Estimated by a model fitted to DFT

crystal, theory, remark, work of separation W_sep [J m-2]
cubic ZnTe(110) deposited on tetragonal NaMgAs(001), estimated r2SCAN+rVV10, -, 0.24
cubic YN(100) deposited on trigonal SrZn2P2(0001), estimated r2SCAN+rVV10, -, 1.43
Pt3Sn(111) on TiO2(001) (anatase structure), estimated r2SCAN+rVV10, this method failed a lab check: a work of adhesion's change between two substrates, 0.89
cubic SrPd2(100) deposited on cubic Cu3NbS4(100), estimated r2SCAN+rVV10, this method failed a lab check: work of separation, 1.95
cubic Cu(100) deposited on orthorhombic W2C(010), estimated r2SCAN+rVV10, -, 3.79
orthorhombic MoP2(010) deposited on hexagonal Ti(10-10), estimated r2SCAN+rVV10, -, 4.18
C2/m NbSb2(001) on Pnma Cr3C2(001), estimated r2SCAN+rVV10, -, 3.78
TiSi2(021) [Cmcm] deposited on orthorhombic HfSi(001), estimated r2SCAN+rVV10, -, 2.53
tetragonal MnAl(001) deposited on tetragonal ZrAl3(001), estimated r2SCAN+rVV10, -, 4.02
Na(110) on Al-ended AlB2(0001) (aluminium diboride structure), estimated r2SCAN+rVV10, "this method has passed no lab check, and failed one on pairs that react", 0.95
orthorhombic SrSn(010) deposited on hexagonal ThIr5(10-10), estimated r2SCAN+rVV10, -, 2.43
P63/mmc Ti2GaN(0001) on Cmcm TiSi2(010), estimated r2SCAN+rVV10, -, 5.2
hexagonal NbGe2(10-10) deposited on cubic Au(111), estimated r2SCAN+rVV10, -, 2.39
Fm-3m CdF2(110) on Pna21 ZnGeN2(100), estimated r2SCAN+rVV10, -, 1.77
hexagonal HfB2(10-11) deposited on cubic Mg2Si(110), estimated r2SCAN+rVV10, this method failed a lab check: work of separation, 2.52
cubic FeSi(110) deposited on cubic K2Se(110), estimated r2SCAN+rVV10, -, 0.87